Machine-learning estimates, not calculations

P63/mmc Os(0001) on R-3m Bi(01-12) was studied in surrogate r2SCAN+rVV10, where its ideal work of separation equals 2.7 J m-2.

Ti(0001) on Nb2O5(111) (B-type pentoxide structure) was studied in surrogate r2SCAN+rVV10 (remark: this method failed a lab check: a work of adhesion's change between two substrates), where its ideal work of separation equals 3.8 J m-2.

Within surrogate r2SCAN+rVV10, a cubic FeSi(110)/cubic Th3P4(110) junction is found to have an ideal work of separation of 2.8 J m-2.

Within surrogate r2SCAN+rVV10, a tetragonal Ba2Nb5O9(001)/triclinic Nb2Se9(001) junction (remark: this method failed a lab check: work of separation) is found to have an ideal work of separation of 1.3 J m-2.

a cubic CoAl(110)/monoclinic MgWO4(010) junction was studied in surrogate r2SCAN+rVV10 (remark: this method failed a lab check: work of separation), where its ideal work of separation equals 0.8 J m-2.

a cubic Cs2GeF6(111)/rhombohedral RbNdO2(0001) junction was studied in surrogate r2SCAN+rVV10, where its ideal work of separation equals 0.3 J m-2.

Within surrogate r2SCAN+rVV10, a hexagonal NbAu2(10-11)/trigonal PtSe2(0001) junction is found to have an ideal work of separation of 1.2 J m-2.

C2/m CoGe(110) on Fm-3m PaN(100) was studied in surrogate r2SCAN+rVV10, where its ideal work of separation equals 3.1 J m-2.